Estimates for ideal, clean interfaces

Task: estimate the estimated r²SCAN+rVV10 result for Ag(111)/Al-ended 312 MAX-type Ti3AlC2(0001) (remark: this method has passed no lab check, and failed one on pairs that react).
Answer: reversible work per unit area to separate the interface into two free surfaces 2.43 J/m^2

Q: What does estimated r²SCAN+rVV10 give for an orthorhombic Cu3Sn(100)/cubic YB12(111) stack?
A: The work per unit area to separate the interface into two free surfaces is 3.09 J/m^2.

Task: estimate the estimated r²SCAN+rVV10 result for a bcc Cs(110)/orthorhombic BaSiN2(010) stack (remark: this method failed a lab check: work of separation).
Answer: work per unit area to separate the interface into two free surfaces 0.26 J/m^2

Task: estimate the estimated r²SCAN+rVV10 result for K(110) on ZrSi2(001) (C49 structure) (remark: this method has passed no lab check, and failed one on pairs that react).
Answer: reversible work per unit area to separate the interface into two free surfaces 0.87 J/m^2

Task: estimate the estimated r²SCAN+rVV10 result for a monoclinic TiO(001)/tetragonal ScVO4(110) stack (remark: this method failed a lab check: work of separation).
Answer: work per unit area to separate the interface into two free surfaces 2.62 J/m^2

Task: estimate the estimated r²SCAN+rVV10 result for CuPd(110)/rock salt-type NaF(001) (remark: this method failed a lab check: a work of adhesion's change between two substrates).
Answer: reversible work per unit area to separate the interface into two free surfaces 0.48 J/m^2

Q: What does estimated r²SCAN+rVV10 give for a D8m W5Si3(100)/tetragonal Nb4N5(001) stack?
A: The work per unit area to separate the interface into two free surfaces is 2.31 J/m^2.

Q: What does estimated r²SCAN+rVV10 give for a hexagonal Ta2GaC(0001)/rhombohedral BiFeO3(11-20) stack (remark: this method failed a lab check: work of separation)?
A: The work per unit area to separate the interface into two free surfaces is 3.98 J/m^2.

Task: estimate the estimated r²SCAN+rVV10 result for an orthorhombic ZrPtGe(001)/monoclinic Y2SiO5(11-1) stack (remark: this method failed a lab check: work of separation).
Answer: work per unit area to separate the interface into two free surfaces 1.21 J/m^2

Q: What does estimated r²SCAN+rVV10 give for a tetragonal AgAuF4(110)/cubic ZnS(110) stack?
A: The work per unit area to separate the interface into two free surfaces is 0.61 J/m^2.

Task: estimate the estimated r²SCAN+rVV10 result for V(110)/Li-ended γ-LiAlO2-type LiAlO2(101) (remark: this method failed a lab check: a work of adhesion's change between two substrates).
Answer: reversible work per unit area to separate the interface into two free surfaces 1.08 J/m^2

Task: estimate the estimated r²SCAN+rVV10 result for Im-3m Ta(110) on Pm-3m PrCd(110).
Answer: work per unit area to separate the interface into two free surfaces 2.82 J/m^2

Q: What does estimated r²SCAN+rVV10 give for a face-centered cubic Pb(111)/cubic Pd13Te3(100) stack?
A: The work per unit area to separate the interface into two free surfaces is 2.31 J/m^2.

Q: What does estimated r²SCAN+rVV10 give for Rh(111)/tungsten carbide-type MoC(10−10) (remark: this method has passed no lab check, and failed one on pairs that react)?
A: The reversible work per unit area to separate the interface into two free surfaces is 5.17 J/m^2.

Task: estimate the estimated r²SCAN+rVV10 result for a pyrite-type PdSb2(110)/MoSi2-type OsAl2(101) stack (remark: this method failed a lab check: work of separation).
Answer: work per unit area to separate the interface into two free surfaces 2.54 J/m^2

Task: estimate the estimated r²SCAN+rVV10 result for a tetragonal Pd4Se(100)/cubic MgPd(111) stack.
Answer: work per unit area to separate the interface into two free surfaces 3.37 J/m^2

Q: What does estimated r²SCAN+rVV10 give for a polar orthorhombic ZrO2(110)/monoclinic ScNbO4(010) stack?
A: The work per unit area to separate the interface into two free surfaces is 1.87 J/m^2.

Q: What does estimated r²SCAN+rVV10 give for a cubic Ba2MgWO6(100)/orthorhombic CsPbBr3(010) stack?
A: The work per unit area to separate the interface into two free surfaces is 0.95 J/m^2.

Task: estimate the estimated r²SCAN+rVV10 result for a cubic LuMg(111)/hexagonal CrSb(0001) stack.
Answer: work per unit area to separate the interface into two free surfaces 2.61 J/m^2

Q: What does estimated r²SCAN+rVV10 give for a CrB-type NiB(010)/bct In(110) stack?
A: The work per unit area to separate the interface into two free surfaces is 1.94 J/m^2.

Task: estimate the estimated r²SCAN+rVV10 result for a monoclinic Nb6C5(11-1)/tetragonal HfH2(101) stack.
Answer: work per unit area to separate the interface into two free surfaces 3.26 J/m^2

Task: estimate the estimated r²SCAN+rVV10 result for an orthorhombic CaBr2(010)/tetragonal Sr4P2O(001) stack.
Answer: work per unit area to separate the interface into two free surfaces 0.39 J/m^2

Q: What does estimated r²SCAN+rVV10 give for a tetragonal Ni3P(100)/cubic Ni3Ge(111) stack?
A: The work per unit area to separate the interface into two free surfaces is 3.47 J/m^2.

Q: What does estimated r²SCAN+rVV10 give for an α-GaGeTe(0001)/rhombohedral TlBiS2(0001) stack?
A: The work per unit area to separate the interface into two free surfaces is 0.22 J/m^2.

Task: estimate the estimated r²SCAN+rVV10 result for a hexagonal LaCu2(10-11)/monoclinic Pd7Se2(001) stack.
Answer: work per unit area to separate the interface into two free surfaces 2.99 J/m^2

Q: What does estimated r²SCAN+rVV10 give for a 3C-Ag(111)/hexagonal YGa2(11-20) stack?
A: The work per unit area to separate the interface into two free surfaces is 2.14 J/m^2.

Task: estimate the estimated r²SCAN+rVV10 result for a CrSi2-type TaGe2(10-11)/tetragonal TeO2(100) stack (remark: this method failed a lab check: work of separation).
Answer: work per unit area to separate the interface into two free surfaces 1.04 J/m^2

Task: estimate the estimated r²SCAN+rVV10 result for Pm-3m MgPd(100) on Fm-3m ThP(100).
Answer: work per unit area to separate the interface into two free surfaces 2.5 J/m^2

Task: estimate the estimated r²SCAN+rVV10 result for a hexagonal YCu5(10-10)/trigonal SnSe2(0001) stack (remark: this method failed a lab check: work of separation).
Answer: work per unit area to separate the interface into two free surfaces 2.93 J/m^2

Task: estimate the estimated r²SCAN+rVV10 result for a cubic VN(100)/tetragonal BPO4(100) stack (remark: this method failed a lab check: work of separation).
Answer: work per unit area to separate the interface into two free surfaces 0.47 J/m^2

Task: estimate the estimated r²SCAN+rVV10 result for a cubic NaF(100)/cubic Rb2TeCl6(100) stack.
Answer: work per unit area to separate the interface into two free surfaces 0.18 J/m^2

Task: estimate the estimated r²SCAN+rVV10 result for P-3m1 SiTe2(0001) on Pm-3m TiIr3(100).
Answer: work per unit area to separate the interface into two free surfaces 3.06 J/m^2